Estimates, from a fitted model

# ML-estimated highest phonon frequency ω_max [cm⁻¹]
strontium hexafluorozirconate: 608
KAgIr2: 262
CoGdO₃: 669
Ge₆Cl₁₀O₇: 870
Li2SiCl6: 525
CdLaSi: 306
HgCr₂Ba₁₂Se₆S₁₀: 328
Mn0.51Zn0.49MoO3: 752
Ba2GeWSe6: 302
Y₂RbH₇: 1491
Fe₂EuGe₂: 276
Cd₁.₆Hg₀.₄P₃I: 406
F: 1108
MoDyC₂ [No. 62]: 792
SnBa₃N: 293
NaCuB2: 1115